compound & symmetry & theory & predicted energy gap [eV] \\
\hline
MgAl2Te4 & P-42m & ML-HSE06 & 2.20 \\
P22H22Cl2S2 & P-1 & ML-HSE06 & 3.46 \\
Ba6P3H2Cl & P-3m1 & ML-HSE06 & 1.83 \\
Na6FeCl8 & I-43m & ML-HSE06 & 4.02 \\
Sr2MnWO6 & P21/c & ML-HSE06 & 3.04 \\
C16H20INO2 & P-1 & ML-HSE06 & 4.06 \\
MoGaSe & P2_1/c & ML-G0W0 with spin-orbit coupling & 0.44 \\
C16H12FeO2Se & P-1 & ML-HSE06 & 3.58 \\